A fitted model's guesses:

| Crystal | Symmetry | Case | Method | Remark | Result |
|---|---|---|---|---|---|
| Ge0.28125Si0.71875/Si heterojunction, coherently strained to (110)-oriented InP | - | - | ML-HSE06 + spin-orbit coupling | this method failed a lab check | electron barrier from the first layer into the second -0.06 eV |
| Ir2Ni8Ge | No. 12 | (100) slab | ML-r2SCAN meta-GGA | - | work function 4.75 eV |
| Ga2SeS | Pmc21 | Si on Ga's site | an ML model of the study of a defect (r2SCAN+rVV10, against HSE06's band edges) | further charges may be stable | defect's formation energy in mid-gap, under the growth that favours it 0.95 eV |
| In0.375Ga0.625As0.375P0.625/In0.5Al0.1875Ga0.3125P heterojunction, coherently strained to (110)-oriented GaAs | - | - | ML-HSE06 + spin-orbit coupling | this method failed a lab check | electron barrier from the first layer into the second 0.25 eV |